Output of a DFT surrogate:

- SiN2S2O8F6 (space group C2/m): ML-r2SCAN shifted to the HSE06 gap refractive index along the c axis at 589 nm 1.60
- KNaEuTaO5 (space group P4/nmm): ML-r2SCAN shifted to the HSE06 gap refractive index along the c axis at 589 nm 1.81
- RbLiZnTe2 (space group I-4m2): ML-r2SCAN+rVV10 shifted to the HSE06 gap refractive index along the c axis at 589 nm 2.55
- TlTbTe2 (space group R-3m): ML-r2SCAN+rVV10 shifted to the HSE06 gap refractive index along the c axis at 589 nm 3.49